Surrogate-model predictions

zinc-blende InP (F-43m), Y on In's site next to a vacancy of In by estimated HSE06 → energy lowering upon pairing, Y_In(0) + v_In(0) → Y_In–v_In(0) 0.24 eV
HfZrO4 (Pc), nearest-neighbour configuration of interstitial H and the Ga-on-O substitution, an ordered alloy by estimated HSE06 → binding energy of the pair in charge state -3 0.49 eV
rutile TiO2, single Se atom replacing O with Hf at a site normally held by Ti as its nearest neighbour by ML-predicted HSE06 (remark: shallow levels aren't counted) → energy of the +4/+2 transition below the conduction band bottom 2.55 eV
LaAlO3, Sn interstitial [+4], rhombohedral by ML-estimated r2SCAN → migration enthalpy 2 eV
silicon, 1NN complex of one Pd atom in place of a host Si atom with one C atom in an interstitial position by ML-predicted HSE06 → binding energy for Pd_Si(+1) + C_i(0) → Pd_Si–C_i(+1) 1.42 eV
monoclinic Ga2O3, W occupying one Ga site paired with the Ti-on-Ga substitution at nearest-neighbour distance by surrogate HSE06 (remark: shallow levels aren't counted) → ε(+2/+1) − E_V 3.17 eV
wurtzite ZnO, Sr occupying one Zn site paired with the N_O substitutional defect at nearest-neighbour distance by ML-estimated HSE06 (remark: shallow levels aren't counted) → (0/-1) level measured from the valence band maximum 1.79 eV
hexagonal La2O3, vacancy on the O sublattice and As occupying one La site on neighbouring sites by ML-estimated HSE06 (remark: shallow levels aren't counted) → E(0/-2) − E_VBM 3.9 eV
zinc-blende SiGe (F-43m), antimony replacing a germanium atom beside iodine replacing a germanium atom, an ordered alloy by ML-estimated HSE06 (remark: shallow levels aren't counted) → (+1/0) level measured from the valence band maximum 0.85 eV
rutile GeO2, C_O-V_O pair [+2] by estimated r2SCAN → migration barrier 2.62 eV
θ-Al2O3, one Zn atom in place of a host Al atom and Co at an interstitial site side by side by estimated HSE06 → binding energy (positive if they attract) (Zn_Al(-1) + Co_i(-1) → Zn_Al–Co_i(-2)) 0.11 eV
polar orthorhombic HfO2, Ca_Hf-La_Hf complex by ML-estimated HSE06 (remark: shallow levels aren't counted) → transition level below conduction band (+1/0) 5.43 eV
diamond, interstitial O atom in the first coordination shell of substitutional B on the C site by ML-estimated HSE06 (remark: shallow levels aren't counted) → position of the -1/-3 level above the VBM 5.12 eV
bulk 2H-MoS2, O substituting for S directly beside one Mg atom in place of a host Mo atom by ML-HSE06 (remark: shallow levels aren't counted) → ε(-2/-3) above the valence band maximum 1.14 eV
fluorite CaF2, Hf on Ca's site next to W on Ca's site by estimated HSE06 → pair binding energy at total charge 0 1.39 eV
3C-SiC, As on the Si site next to W substituting for C by ML-HSE06 → binding energy (positive if they attract) (As_Si(+1) + W_C(+1) + 2 e⁻ → As_Si–W_C(0)) 0.57 eV
bixbyite In2O3, N_O substitutional defect with an interstitial Li atom as its nearest neighbour by surrogate HSE06 → energy gain upon N_O(-1) + Li_i(+1) → N_O–Li_i(0) 0.51 eV
germanium, N on Ge's site next to interstitial N by ML-predicted HSE06 → binding energy (attraction positive) for N_Ge(0) + N_i(0) → N_Ge–N_i(0) 2.08 eV
zinc-blende ZnS, Nb_Zn substitutional defect and a single Mn interstitial on neighbouring sites by estimated HSE06 (remark: shallow levels aren't counted) → E(0/-1) − E_VBM 3.19 eV
InGaZnO4 (P2/m), P substituting for In and H at an interstitial site side by side, an ordered alloy by ML-HSE06 (remark: shallow levels aren't counted) → thermodynamic charge transition level (+3/+1) from the valence band 2.26 eV
wurtzite GaN, manganese replacing a gallium atom paired with a Nb_Ga substitution by ML-estimated HSE06 (remark: shallow levels aren't counted) → transition level for +1/0 relative to the VBM 2.45 eV
wurtzite beryllium oxide (P6_3mc), complex formed by Be-site Zn and an interstitial vanadium atom by ML-estimated HSE → E_bind for Zn_{Be}′ + vanadium_{i}′ ⇌ (Zn_{Be}-vanadium_{i})′′ (positive means attraction) 1.67 eV
CdTe, S in interstitial configuration carrying total charge +2, zinc-blende by ML-predicted r2SCAN → migration energy 0.71 eV
zinc-blende GaP, Na_Ga-Si_Ga complex by ML-predicted HSE06 (remark: shallow levels aren't counted) → location of ε(0/-1) above the valence band edge 0.33 eV
alpha-quartz SiO2 (P3221), substitutional Ge on the Si sublattice next to interstitial Li by surrogate HSE06 → fixed-charge binding energy for Ge_Si(0) + Li_i(-1) → Ge_Si–Li_i(-1) 2.65 eV
zircon (ZrSiO4), Cl_i interstitial paired with a H interstitial by surrogate HSE06 → binding energy of the neutral pair 3.05 eV
rock-salt MgO, Mn interstitial beside a F atom occupying an O site by ML-HSE06 → complex binding energy, F_O(+1) + Mn_i(+3) → F_O–Mn_i(+4) -1.29 eV
sinoite (Si2N2O), interstitial F next to interstitial Li by estimated HSE06 → energy gain upon F_i(-1) + Li_i(-1) → F_i–Li_i(-2) 1.24 eV
AlAs (F-43m), N on interstitial sites [+1], zinc-blende by surrogate r2SCAN → migration barrier 1.61 eV
zinc-blende GaSb, Fe interstitial paired with Nb at a site normally held by Ga at nearest-neighbour distance by estimated HSE06 → energy released by the reaction Nb_Ga(0) + Fe_i(+1) → Nb_Ga–Fe_i(+1) 0.18 eV
cuprite Cu2O, Ag occupying one Cu site next to the Si_Cu substitutional defect by ML-estimated HSE06 (remark: shallow levels aren't counted) → transition level for 0/-1 relative to the VBM 1.86 eV
bixbyite Sc2O3, nearest-neighbour configuration of the H_i defect and a single Ti atom replacing Sc by estimated HSE06 (remark: shallow levels aren't counted) → energy of the -1/-2 transition above the valence band top 5.36 eV